{"compound": "Cr(110)/LaGaO3(120) interface", "method": "ML-r2SCAN+rVV10", "remark": "this method failed a lab check", "ideal work of separation [J/m^2]": 2.2}
{"compound": "CuPd(110)/Ta2Si(101) interface", "method": "ML-r2SCAN+rVV10", "remark": "this method failed a lab check", "ideal work of separation [J/m^2]": 4.2}
{"compound": "Pt(001) on HfGeO4(112) (scheelite structure)", "method": "ML-r2SCAN+rVV10", "remark": "this method failed a lab check", "ideal work of separation [J/m^2]": 1.7}
{"compound": "Sn(100)/W2B(101) interface", "method": "ML-r2SCAN+rVV10", "remark": "this method failed a lab check", "ideal work of separation [J/m^2]": 3.0}
{"compound": "TiN(001)/YSi(111) interface", "method": "ML-r2SCAN+rVV10", "remark": "this method failed a lab check", "ideal work of separation [J/m^2]": 1.4}
{"compound": "Ni(001)/W2C(111) interface", "method": "ML-r2SCAN+rVV10", "remark": "this method failed a lab check", "ideal work of separation [J/m^2]": 4.2}
{"compound": "Sb(0001) on N-ended MoN(11−20) (δ-MoN structure)", "method": "ML-r2SCAN+rVV10", "remark": "this method failed a lab check", "ideal work of separation [J/m^2]": 0.4}
{"compound": "Pt(111)/Pd2Si(10−11) interface", "method": "ML-r2SCAN+rVV10", "remark": "this method failed a lab check", "ideal work of separation [J/m^2]": 3.3}